Surrogate-model predictions

Q: What does estimated HSE give for P on Si's site next to interstitial vanadium (V, which isn't a vacancy) in Si2N2O (Cmc21)?
A: The association energy (energy cost of separating the pair) for neutral pair from neutral constituents is 3.34 eV.

Q: What does surrogate HSE give for interstitial beryllium next to interstitial manganese in cubic diamond (C) (remark: shallow levels aren't counted)?
A: The (1+/2+) CTL below the CBM is 3.44 eV.

Q: What does ML-predicted r²SCAN give for N(i) migration in GaP (F-43m) (zinc-blende, q = -1)?
A: The migration barrier is 1.47 eV.

Q: What does ML-estimated HSE give for a substitutional silver dopant next to a substitutional carbon dopant in c-Si?
A: The association energy (energy cost of separating the pair) for (Ag(Si)-C(Si))^{0} from Ag(Si)^{0} + C(Si)^{0} is 0.77 eV.

Task: estimate the ML-predicted HSE result for a boron-on-gallium substitution next to a silicon-on-gallium substitution in InGaZnO4 (P2/m) (ordered mixed crystal) (remark: shallow levels aren't counted).
Answer: (1+/2+) CTL above the VBM 0.05 eV

Q: What does estimated HSE give for Sr on W's site next to interstitial vanadium (V, which isn't a vacancy) in 2H-WSe2 (P63/mmc)?
A: The association energy (energy cost of separating the pair) for (Sr(W)-vanadium(i))^{2-} from Sr(W)^{3-} + vanadium(i)^{1+} is 1.88 eV.

Q: What does estimated r²SCAN give for Mo migration by the interstitial mechanism in ZnSe (F-43m) (zinc-blende, charge +1)?
A: The migration barrier is 0.88 eV.

Task: estimate the ML-HSE result for Cl on O's site next to interstitial Al in rhombohedral LaAlO3 (R-3c).
Answer: association energy (energy cost of separating the pair) for (Cl(O)-Al(i))^{0} from Cl(O)^{1+} + Al(i)^{1+} + 2 e⁻ 0.18 eV

Task: estimate the ML-HSE result for a beryllium-on-indium substitution next to a calcium-on-indium substitution in c-In2O3.
Answer: association energy (energy cost of separating the pair) for neutral pair from neutral constituents 1.34 eV

Q: What does estimated r²SCAN give for Sb(i) migration in BeO (P63mc) (wurtzite, q = -1)?
A: The migration barrier is 1.2 eV.

Task: estimate the surrogate HSE result for Mg on Sn's site next to a vacancy of O in α-SnO (P4/nmm).
Answer: association energy (energy cost of separating the pair) for p-type limit, E_F = E_v 0.17 eV

Q: What does ML-predicted HSE give for Bi on Ge's site next to interstitial N in diamond-cubic Ge (Fd-3m) (remark: shallow levels aren't counted)?
A: The (0/1+) CTL above the VBM is 0.15 eV.

Q: What does surrogate HSE give for Lu on Hf's site next to interstitial N in monoclinic HfO2 (P21/c)?
A: The association energy (energy cost of separating the pair) for (Lu(Hf)-N(i))^{0} from Lu(Hf)^{1-} + N(i)^{1+} is 0.55 eV.

Q: What does ML-estimated HSE give for migration of the Sr(Ga)–V(Ga) pair in GaAs (F-43m) (zinc-blende, q = -4)?
A: The migration barrier is 2.44 eV.

Task: estimate the surrogate r²SCAN result for As(i) migration in GeO2 (P3121) (α-quartz, q = +1).
Answer: migration barrier 0.87 eV

Q: What does ML-HSE give for a potassium-on-zinc substitution next to a zirconium-on-zinc substitution in wurtzite ZnO?
A: The association energy (energy cost of separating the pair) for n-type limit, E_F = E_c is 0.99 eV.

Task: estimate the ML-HSE result for an arsenic-on-oxygen substitution next to an antimony-on-gallium substitution in beta-Ga2O3 (remark: shallow levels aren't counted).
Answer: (3+/5+) CTL above the VBM 1.13 eV

Task: estimate the ML-HSE result for a phosphorus-on-tellurium substitution next to a tin-on-cadmium substitution in sphalerite-type CdTe.
Answer: association energy (energy cost of separating the pair) for (P(Te)-Sn(Cd))^{1+} from P(Te)^{1-} + Sn(Cd)^{2+} 0.96 eV

Q: What does surrogate HSE give for Ga on Mo's site next to Y on Mo's site in 2H-MoS2 (P63/mmc) (remark: shallow levels aren't counted)?
A: The (3-/2-) CTL above the VBM is 1.09 eV.

Q: What does ML-estimated HSE give for a lanthanum-on-tungsten substitution next to a molybdenum-on-tungsten substitution in 2H-WS2 (P63/mmc)?
A: The association energy (energy cost of separating the pair) for (La(W)-Mo(W))^{1+} from La(W)^{1+} + Mo(W)^{0} is 0.06 eV.

Q: What does surrogate HSE give for Mg on Al's site next to Sn on Al's site in wurtzite AlN (P63mc)?
A: The association energy (energy cost of separating the pair) for (Mg(Al)-Sn(Al))^{2-} from Mg(Al)^{1-} + Sn(Al)^{1-} is -0.32 eV.

Q: What does ML-estimated HSE give for a gallium-on-aluminum substitution next to a sodium-on-aluminum substitution in theta-Al2O3?
A: The association energy (energy cost of separating the pair) for (Ga(Al)-Na(Al))^{0} from Ga(Al)^{0} + Na(Al)^{0} is 0.01 eV.

Task: estimate the surrogate HSE result for an oxygen-on-nitrogen substitution next to interstitial fluorine in c-BN.
Answer: association energy (energy cost of separating the pair) for n-type limit, E_F = E_c 1.28 eV

Task: estimate the ML-r²SCAN result for Cd migration by the vacancy mechanism in TiN (Fm-3m) (rock-salt, on N's site, paired with a vacancy of N).
Answer: migration barrier 3.47 eV

Q: What does estimated HSE give for an aluminum-on-titanium substitution next to an indium-on-titanium substitution in rutile TiO2 (remark: shallow levels aren't counted)?
A: The (2-/0) CTL above the VBM is 0.61 eV.

Q: What does ML-estimated HSE give for interstitial chlorine next to interstitial fluorine in bixbyite Y2O3?
A: The association energy (energy cost of separating the pair) for (Cl(i)-F(i))^{2+} from Cl(i)^{1+} + F(i)^{1+} is 0.9 eV.

Q: What does estimated HSE give for a sodium-on-calcium substitution next to interstitial nitrogen in CaF2 (Fm-3m) (remark: shallow levels aren't counted)?
A: The (0/1+) CTL above the VBM is 2.96 eV.

Q: What does ML-r²SCAN give for migration of the Ag(C)–V(C) pair in TaC (Fm-3m) (rock-salt)?
A: The migration barrier is 4.42 eV.

Task: estimate the ML-HSE result for C on O's site next to interstitial F in ZrSiO4 (I41/amd).
Answer: association energy (energy cost of separating the pair) for (C(O)-F(i))^{2+} from C(O)^{3+} + F(i)^{1-} 3.26 eV

Task: estimate the surrogate r²SCAN result for Ru(i) migration in SiC (F-43m) (3C, q = 0).
Answer: migration barrier 2.15 eV

Q: What does ML-predicted HSE give for Au on Ge's site next to C on Si's site in zinc-blende SiGe (F-43m) (an ordered alloy) (remark: shallow levels aren't counted)?
A: The (2-/1-) CTL below the CBM is 0.09 eV.

Q: What does ML-estimated HSE give for Ba on Ce's site next to Sc on Ce's site in ceria (CeO2) (Fm-3m) (remark: shallow levels aren't counted)?
A: The (1-/0) CTL below the CBM is 2.57 eV.